Sc2SiSe5 (Fddd) by ML-r2SCAN+rVV10 -> electron effective mass 0.80 m_e
Ga₀.₃₇₅In₀.₆₂₅As–Al₀.₃₇₅In₀.₆₂₅As heterointerface (substrate: In₀.₂₅Ga₀.₇₅As(001)) by ML-HSE06 + spin-orbit coupling (remark: this method failed a lab check) -> valence band lineup (first layer measured from the second layer) 0.19 eV